Estimates for ideal, clean interfaces

[ML-r2SCAN+rVV10] hexagonal iron monostannide (0001)/cubic Sc3InN(111) junction: work of separation = 2.96 J/m²
[ML-r2SCAN+rVV10] hexagonal tantalum diboride (0001)/hexagonal Y5Ge3(10-10) junction: work of separation = 3.59 J/m²